A fitted model's guesses (not first-principles results).

We ran ML-r2SCAN on Mn and Sc on each other's sites in monoclinic scandium manganese iron phosphide Sc2Mn3Fe4P4 (C2/m) (charge: 0) and found that its ΔE for site exchange of a nearby atom pair is 1.63 eV.